Machine-learning estimates, not calculations

With ML-estimated HSE06, we obtain for the Cd–S complex (Cd_Si–S_C) in 3C-SiC (remark: shallow levels aren't counted) a (+/0) charge transition level below the CBM of 1.87 eV.